All values below are estimates from a machine-learned model of what the named method would give, not calculations or measurements. Some random noise has been added.

Here the binding energy for Co at a site normally held by Si as a nearest neighbour of interstitial Pt in SiGe (F-43m) (remark: all defects neutral) is given by ML-estimated HSE06 as 1.5 eV.
The ML-estimated HSE06 value of the defect-defect binding energy for the nearest-neighbour configuration of the B_Ge substitutional defect and substitutional C on the Si site in SiGe, ordered as zinc blende (the real alloy is random) (remark: all defects neutral) is -0.6 eV.
The vacancy-dopant cluster binding energy (amount by which the neutral cluster lies below all its isolated neutral parts) that ML-estimated HSE06 assigns to a monovacancy with three Sn and one P substituted in its first shell in Ge is about 2.9 eV.
Q: What is the ML-estimated HSE06 association energy (energy released on pairing, with all species neutral) for the Hf_i defect next to the Ta-on-Si substitution in silicon? A: 1.8 eV.
Based on ML-estimated HSE06, the neutral-pair binding energy for the Y_Ge substitutional defect next to substitutional Bi on the Si site in SiGe, ordered as zinc blende (the real alloy is random) is estimated at 2.5 eV.
The neutral-interstitial binding energy obtained with ML-estimated HSE06 for an extra N atom between lattice sites trapped by a vacant site bordered by four Al in substitutional positions in silicon is 5.3 eV.
Within ML-estimated HSE06, the binding energy (drop in energy from two distant neutral defects to one neutral pair) for a defect pair in SiGe, ordered as zinc blende (the real alloy is random) with the Mn interstitial next to an extra Nb atom between lattice sites comes to about 1.23 eV.
For a defect pair in Ge with a substitutional Zn atom next to Cl substituting for Ge, we find the ML-estimated HSE06 pairing energy (isolated neutral defects minus neutral pair, positive if bound) to be 1.79 eV.
The ML-estimated HSE06 result for the binding energy of one O atom in an interstitial position in the first coordination shell of one Zn atom in an interstitial position in Ge (Fd-3m) (remark: all defects neutral) is 0.78 eV.
With ML-estimated HSE06, the defect binding energy (pair and separate parts all uncharged, positive means bound) for the Hf_i defect and a single Hf interstitial on neighbouring sites in SiGe, ordered as zinc blende (the real alloy is random) is 1.8 eV.
As for a vacancy whose nearest neighbours include one Ga and one S in Ge (Fd-3m) (remark: all defects neutral), the cumulative binding energy with ML-estimated HSE06 comes out at about 3.3 eV.
In the case of the vacancy-dopant cluster Te2In2V in Si (Fd-3m) (remark: all defects neutral), the total binding energy from ML-estimated HSE06 is 8.6 eV.
Property: sequential binding energy (energy with which the preformed neutral cluster holds one further neutral interstitial); system: the Zr interstitial trapped by the Al2V complex in silicon; ML-estimated HSE06 value: 2.1 eV.
The trapping energy (energy released when the neutral cluster binds one more neutral interstitial) for an extra Co atom between lattice sites bound to a cluster of one Mg substituted next to a vacancy in silicon, according to ML-estimated HSE06, is 2.50 eV.
For an extra Ni atom between lattice sites as a nearest neighbour of one Sb atom in place of a host Si atom in SiGe (remark: all defects neutral), the ML-estimated HSE06 pairwise binding energy is 0.5 eV.
Note that the ML-estimated HSE06 total association energy (energy released when the vacancy and all dopants come together, all species neutral) for a vacancy whose nearest neighbours include one Si and one P in Ge is about 1.6 eV.
